NbBiS0.75Te1.25O8 has a room-temperature ML-estimated band gap of 3.0 electron-volts.

Tb₄GaBiSe₉ (terbium gallium bismuth selenide) has a room-temperature ML-estimated band gap of 0.9 electron-volts.